Machine-learning estimates, not calculations

| crystal | space group | system | method | remark | result |
|---|---|---|---|---|---|
| bulk 2H-MoS2 | - | As_S-Li_Mo complex | estimated HSE06 | - | binding energy (attraction positive) for As_S(0) + Li_Mo(0) + h⁺ → As_S–Li_Mo(+1) 1.71 eV |
| cubic Y2O3 | Ia-3 | substitutional S on the O site as a nearest neighbour of the W_Y substitutional defect | ML-predicted HSE06 | - | binding energy for S_O(0) + W_Y(+2) → S_O–W_Y(+2) 0.82 eV |
| cubic BAs | F-43m | Fe on B's site next to interstitial O | estimated HSE06 | - | binding energy (positive if they attract) (between neutral defects) 0.36 eV |
| SiC | F-43m | interstitial Co atoms carrying total charge +1, 3C | estimated r2SCAN | - | hopping barrier for long-range diffusion 2.76 eV |
| HfZrO4 | Pc | Lu on Zr's site next to Ti on Hf's site, an ordered alloy | ML-HSE06 | - | binding energy associated with Lu_Zr(0) + Ti_Hf(+1) → Lu_Zr–Ti_Hf(+1) 0.3 eV |
| wurtzite BeO | - | complex of P substituting for O and a Sc atom occupying a Be site | estimated HSE06 | - | energy gain upon P_O(+1) + Sc_Be(+1) → P_O–Sc_Be(+2) 0.13 eV |
| MgO | Fm-3m | F_O-Sr_Mg pair | ML-HSE06 | - | E_B (neutral) 0.44 eV |
| sinoite (Si2N2O) | - | K on Si's site next to interstitial H | ML-HSE06 | shallow levels aren't counted | transition level above valence band (+1/0) 0.71 eV |
| hexagonal La2O3 | P-3m1 | Be at a site normally held by La in the first coordination shell of N at a site normally held by O | surrogate HSE06 | - | binding energy (positive if they attract) (Be_La(-1) + N_O(+4) → Be_La–N_O(+3)) 2.37 eV |
| alpha-Al2O3 | R-3c | extra Cl atom between lattice sites next to one Mg atom in place of a host Al atom | ML-estimated HSE06 | shallow levels aren't counted | transition level below conduction band (0/-1) 4.4 eV |
| cubic CdTe | - | Cd substituting for Te next to substitutional Br on the Te site | surrogate HSE06 | - | binding energy (positive if they attract) (between neutral defects) 0.3 eV |
| wurtzite ZnO | - | Be_Zn-Mg_Zn pair | ML-HSE06 | - | binding energy for all-neutral constituents -0.01 eV |
| monoclinic HfO2 | - | complex of a Sc_Hf substitution and tantalum in place of one hafnium atom | ML-HSE06 | shallow levels aren't counted | 0/-1 level relative to the VBM 4.79 eV |
| α-quartz SiO2 | - | substitutional Ga on the Si sublattice paired with I in place of one O atom | surrogate HSE06 | shallow levels aren't counted | E_C − ε(+3/+2) 7.27 eV |
| zinc-blende InP | - | lithium replacing an indium atom paired with a chromium interstitial | ML-estimated HSE06 | shallow levels aren't counted | thermodynamic charge transition level (+1/0) from the valence band 0.01 eV |
| wurtzite AlN | P63mc | missing Al atom beside a Sr_Al substitution | surrogate HSE06 | shallow levels aren't counted | ε(-1/-2) above the valence band maximum 2.65 eV |
| zinc-blende GaAs | - | C(As) diffusing via V(As) in the 0 charge state | estimated r2SCAN | - | diffusion barrier 2.59 eV |
| InGaZnO4 | P2/m | complex of Ag on the Ga site and substitutional As on the In sublattice, an ordered alloy | ML-HSE06 | - | binding energy for E_F pinned at mid-gap 1.48 eV |
| beta-Si3N4 | - | substitutional C on the Si site in the first coordination shell of a single Be interstitial | ML-estimated HSE06 | - | stabilization energy of the pair in C_Si(-2) + Be_i(-1) → C_Si–Be_i(-3) 3.82 eV |
| β-Ga2O3 | - | In atom occupying a Ga site next to a N_i interstitial | ML-predicted HSE06 | shallow levels aren't counted | +2/+1 level, VBM-referenced 1.17 eV |
| rutile SnO2 | P42/mnm | Ga on Sn's site next to Si on Sn's site | surrogate HSE06 | - | energy gain upon Ga_Sn(-1) + Si_Sn(0) → Ga_Sn–Si_Sn(-1) 0.12 eV |
| cubic AlAs | - | V_As-Mn_i pair | ML-HSE06 | - | charge-conserving binding energy for v_As(+1) + Mn_i(+1) → v_As–Mn_i(+2) 0.96 eV |
| argutite (GeO2) | - | Ga_Ge-Te_O pair | estimated HSE06 | shallow levels aren't counted | +3/+1 thermodynamic level (from VBM) 0.98 eV |
| rock-salt TiN | - | interstitial He | estimated r2SCAN | - | activation energy for migration 0.66 eV |